Surrogate-model predictions

Q: What does ML-estimated HSE06 give for S on N's site next to interstitial Be in hexagonal GaN?
A: The binding energy of the complex formed via S_N(+1) + Be_i(+2) + 2 e⁻ → S_N–Be_i(+1) is -0.38 eV.